Estimated by a model fitted to DFT

crystalline InGaZnO4, with Ga and Zn ordered in rows, first-neighbour pair formed by the Ca_In substitutional defect and substitutional Zr on the In site; ML-predicted HSE06; binding energy for all-neutral constituents 3.03 eV
C, B_i in charge state +3, diamond-cubic; ML-estimated r2SCAN; migration barrier 1.21 eV
α-Al2O3 (R-3c), nearest-neighbour configuration of Sn occupying one Al site and an interstitial C atom; surrogate HSE06; binding energy of the +2 complex -0.24 eV
diamond cubic Si (Fd-3m), complex of an extra, interstitial Cl atom and a F interstitial; surrogate HSE06; binding energy for Cl_i(+1) + F_i(-1) → Cl_i–F_i(0) 1.34 eV
wurtzite AlN, Mn on Al's site next to Mn on Al's site; surrogate HSE06 (remark: shallow levels aren't counted); E(+1/0) − E_VBM 1.24 eV
4H-SiC, single H atom replacing Si with a single Be atom replacing C as its nearest neighbour; ML-estimated HSE06; association energy for Be_C(0) + H_Si(-1) → Be_C–H_Si(-1) 2.62 eV
wurtzite GaN, complex of K on the Ga site and interstitial Cl; estimated HSE06; binding energy (positive if they attract) (Fermi level at the conduction band's bottom) 0.32 eV
polar orthorhombic HfO2, interstitial Cr as a nearest neighbour of Sn occupying one Hf site; surrogate HSE06 (remark: shallow levels aren't counted); +4/+3 charge-state transition energy above the VBM 1.31 eV
monoclinic ZrO2 (P21/c), Hf in place of one Zr atom next to a Zr_i interstitial; ML-HSE06 (remark: shallow levels aren't counted); ε(0/-1) referenced to the valence band edge 4.92 eV
cubic BAs (F-43m), Be on B's site next to K on B's site; ML-predicted HSE06; binding energy for Be_B(-1) + K_B(0) + h⁺ → Be_B–K_B(0) 0.71 eV
2H-WS2 (P63/mmc), first-neighbour pair formed by As occupying one W site and the As-on-W substitution; ML-HSE06 (remark: shallow levels aren't counted); -1/-2 level, VBM-referenced 0.73 eV
HfZrO4 (Pc), S on O's site next to Y on Zr's site, an ordered alloy; ML-estimated HSE06; binding energy with pair and constituents neutral 1.28 eV
rock-salt MgO, As substituting for O immediately neighbouring Lu occupying one Mg site; ML-predicted HSE06 (remark: shallow levels aren't counted); +2/+1 thermodynamic level (from VBM) 1.71 eV
zinc-blende GaAs, first-neighbour pair formed by Ga at a site normally held by As and Cr at an interstitial site; ML-HSE06; binding energy of the -1 complex 1.21 eV
rutile SnO2, interstitial Cl atom as a nearest neighbour of a single F atom replacing O; estimated HSE06; binding energy of the pair in charge state 0 -0.07 eV
AlAs, interstitial Zr atom [+1], zinc-blende; ML-estimated r2SCAN; migration energy 2.2 eV
In2O3, -3 state of vacancy-mediated Ga_In (V_In partner), bixbyite; ML-estimated HSE06; rate-limiting migration barrier 2.03 eV
bulk 2H-MoS2, first-neighbour pair formed by the Cl interstitial and a single O atom replacing S; estimated HSE06; binding energy (positive if they attract) (Fermi level at mid-gap) 0.62 eV
Ge (Fd-3m), Ta migration by the interstitial mechanism, diamond-cubic, charge +3; surrogate HSE06; rate-limiting migration barrier 1.59 eV
Cu2O, Sn interstitial carrying total charge 0, cuprite; estimated HSE06; hopping barrier for long-range diffusion 0.56 eV
β-Ga2O3, Si_Ga substitution next to Y on the Ga site; ML-predicted HSE06; binding energy (positive if they attract) (Fermi level at the conduction band's bottom) 0.1 eV
ZrSiO4, interstitially diffusing Zn, q = +2, zircon-type; ML-estimated HSE06; diffusion barrier 0.1 eV
rutile TiO2, nearest-neighbor pair of a Fe_i interstitial and an extra, interstitial beryllium atom; estimated HSE06; reaction energy gain for Be_i(+2) + Fe_i(+1) → Be_i–Fe_i(+3) 0.05 eV
hexagonal BN, nearest-neighbor pair of an extra, interstitial potassium atom and sodium at a boron site; ML-estimated HSE06 (remark: shallow levels aren't counted); transition level above valence band (0/-1) 1.77 eV
TiN (Fm-3m), vacancy-mediated Ga_N (V_N partner), rock-salt; ML-estimated r2SCAN; energy barrier for diffusion (excluding formation) 3.57 eV
ZnTe, Mo_int in the +4 charge state, zinc-blende; ML-estimated r2SCAN; energy barrier for diffusion (excluding formation) 1.54 eV
HfSiO4 (I41/amd), complex of I on the O sublattice and La occupying one Si site at nearest-neighbour separation; ML-HSE06; energy lowering upon pairing, I_O(+1) + La_Si(+1) → I_O–La_Si(+2) 2.2 eV
alpha-quartz SiO2 (P3221), N_O-Cu_i complex; surrogate HSE06 (remark: shallow levels aren't counted); transition level above valence band (+1/0) 3.06 eV
bromellite (BeO), Te on the O sublattice adjacent to C occupying one O site; estimated HSE06 (remark: shallow levels aren't counted); thermodynamic 0/-2 level above the valence band 5 eV
CuAu-I ordered InGaAs2, zirconium on the gallium site beside a rhenium atom occupying an indium site, an ordered alloy; ML-HSE06; complex binding energy, Re_In(+1) + Zr_Ga(+1) → Re_In–Zr_Ga(+2) -0.11 eV
cubic CdTe, first-neighbour pair formed by Na occupying one Cd site and Ti substituting for Cd; surrogate HSE06; stabilization energy of the pair in Na_Cd(-1) + Ti_Cd(0) → Na_Cd–Ti_Cd(-1) 0.06 eV